{"formula": "trigonal Ti₂ZrC", "sg": "P3m1, No. 156", "xc": "ML-DFT-r2SCAN", "average linear thermal expansion coefficient at room temperature [10⁻⁶/K]": 6.2}
{"formula": "orthorhombic FeMgP", "sg": "Pnma, No. 62", "xc": "ML-DFT-r2SCAN", "average linear thermal expansion coefficient at room temperature [10⁻⁶/K]": 13.8}
{"formula": "monoclinic BiTlP₂Se₆", "sg": "P2₁, No. 4", "xc": "ML-r²SCAN+rVV10", "average linear thermal expansion coefficient at room temperature [10⁻⁶/K]": 17.3}
{"formula": "triclinic MoTiNiO₆", "sg": "P1̄, No. 2", "xc": "ML-r²SCAN, quasi-harmonic to first order", "α_V/3 at room temperature (r2SCAN) [10⁻⁶/K]": 7.9}
{"formula": "Hf2C", "sg": "P-3m1", "xc": "ML-r²SCAN, quasi-harmonic to first order", "α_V/3 at room temperature (r2SCAN) [10⁻⁶/K]": 5.6}
{"formula": "Sc3RuAl2", "sg": "P4/mmm", "xc": "ML-r²SCAN, quasi-harmonic to first order", "α_V/3 at room temperature (r2SCAN) [10⁻⁶/K]": 9.8}
{"formula": "trigonal Ti₂B₃", "sg": "P3₁, No. 144", "xc": "ML-DFT-r2SCAN", "average linear thermal expansion coefficient at room temperature [10⁻⁶/K]": 5.5}
{"formula": "orthorhombic CdHgPd₂", "sg": "F222, No. 22", "xc": "ML-r²SCAN, quasi-harmonic to first order", "α_V/3 at room temperature (r2SCAN) [10⁻⁶/K]": 17.6}
{"formula": "trigonal SnB₁₈P₆", "sg": "P3̄1m, No. 162", "xc": "ML-r²SCAN, quasi-harmonic to first order", "α_V/3 at room temperature (r2SCAN) [10⁻⁶/K]": 4.6}
{"formula": "trigonal Ni₉Fe₂V", "sg": "P3̄m1, No. 164", "xc": "ML-DFT-r2SCAN", "average linear thermal expansion coefficient at room temperature [10⁻⁶/K]": 10.4}
{"formula": "tetragonal Zn₃Zr₅", "sg": "I4/mcm, No. 140", "xc": "ML-r²SCAN, quasi-harmonic to first order", "α_V/3 at room temperature (r2SCAN) [10⁻⁶/K]": 9.3}
{"formula": "tetragonal Hf₄Ca₉Si₂O₂₁", "sg": "I4̄m2, No. 119", "xc": "ML-r²SCAN, quasi-harmonic to first order", "α_V/3 at room temperature (r2SCAN) [10⁻⁶/K]": 9.0}
{"formula": "BeHgSi2P4", "sg": "I-4", "xc": "ML-r²SCAN+rVV10, quasi-harmonic to first order", "α_V/3 at room temperature (r2SCAN) [10⁻⁶/K]": 5.4}
{"formula": "monoclinic Si₃AsP₂", "sg": "C2/m, No. 12", "xc": "ML-r²SCAN+rVV10, quasi-harmonic to first order", "α_V/3 at room temperature (r2SCAN) [10⁻⁶/K]": 5.7}
{"formula": "hexagonal ZnCu₂Hf", "sg": "P6₃/mmc, No. 194", "xc": "ML-r²SCAN, quasi-harmonic to first order", "α_V/3 at room temperature (r2SCAN) [10⁻⁶/K]": 11.9}
{"formula": "cubic HoEu₃O₆", "sg": "Fm3̄m, No. 225", "xc": "ML-DFT-r2SCAN", "average linear thermal expansion coefficient at room temperature [10⁻⁶/K]": 7.2}
{"formula": "Zr2Nb2Fe5Ag9", "sg": "Pm-3m", "xc": "ML-DFT-r2SCAN", "average linear thermal expansion coefficient at room temperature [10⁻⁶/K]": 13.1}
{"formula": "cubic Rh₂NiO₄", "xc": "ML-r²SCAN, quasi-harmonic to first order", "α_V/3 at room temperature (r2SCAN) [10⁻⁶/K]": 5.0}
{"formula": "hexagonal BiRb₂Se", "sg": "P6₃/mmc, No. 194", "xc": "ML-r²SCAN, quasi-harmonic to first order", "α_V/3 at room temperature (r2SCAN) [10⁻⁶/K]": 26.7}
{"formula": "rhombohedral WFe₃O₆", "sg": "R3̄, No. 148", "xc": "ML-r²SCAN+U", "average linear thermal expansion coefficient at room temperature [10⁻⁶/K]": 8.8}
{"formula": "rhombohedral IrCs₄O₆", "sg": "R3̄c, No. 167", "xc": "ML-r²SCAN, quasi-harmonic to first order", "α_V/3 at room temperature (r2SCAN) [10⁻⁶/K]": 24.6}
{"formula": "orthorhombic Cu₂In₂O₅", "sg": "Pna2₁, No. 33", "xc": "ML-r²SCAN, quasi-harmonic to first order", "α_V/3 at room temperature (r2SCAN) [10⁻⁶/K]": 7.2}
{"formula": "hexagonal TcScGe", "sg": "P6̄2m, No. 189", "xc": "ML-DFT-r2SCAN", "average linear thermal expansion coefficient at room temperature [10⁻⁶/K]": 8.6}
{"formula": "hexagonal Cu₂Sc", "sg": "P6/mmm, No. 191", "xc": "ML-r²SCAN, quasi-harmonic to first order", "α_V/3 at room temperature (r2SCAN) [10⁻⁶/K]": 13.9}
{"formula": "triclinic Nb₂Se₂F₃", "sg": "P1̄, No. 2", "xc": "ML-DFT-r2SCAN", "average linear thermal expansion coefficient at room temperature [10⁻⁶/K]": 12.8}
{"formula": "Ca2LaOF5", "sg": "Pnma", "xc": "ML-DFT-r2SCAN", "average linear thermal expansion coefficient at room temperature [10⁻⁶/K]": 17.0}
{"formula": "orthorhombic GeSbAsO₆", "sg": "Pmma, No. 51", "xc": "ML-r²SCAN, quasi-harmonic to first order", "α_V/3 at room temperature (r2SCAN) [10⁻⁶/K]": 7.5}
{"formula": "hexagonal Zr₂CN", "sg": "P6₃/mmc, No. 194", "xc": "ML-r²SCAN, quasi-harmonic to first order", "α_V/3 at room temperature (r2SCAN) [10⁻⁶/K]": 6.2}
{"formula": "orthorhombic BaSiB₂PtRh₂", "sg": "Cmcm, No. 63", "xc": "ML-DFT-r2SCAN", "average linear thermal expansion coefficient at room temperature [10⁻⁶/K]": 8.8}
{"formula": "rhombohedral Zn₁₀Ti₇Sc₃N₁₉", "sg": "R3̄m, No. 166", "xc": "ML-DFT-r2SCAN", "average linear thermal expansion coefficient at room temperature [10⁻⁶/K]": 10.7}
{"formula": "monoclinic CuAg₂SrF₆", "sg": "P2₁/c, No. 14", "xc": "ML-r²SCAN, quasi-harmonic to first order", "α_V/3 at room temperature (r2SCAN) [10⁻⁶/K]": 18.8}
{"formula": "hexagonal ZnLu₂O₄", "sg": "P6₃/mmc, No. 194", "xc": "ML-r²SCAN, quasi-harmonic to first order", "α_V/3 at room temperature (r2SCAN) [10⁻⁶/K]": 5.4}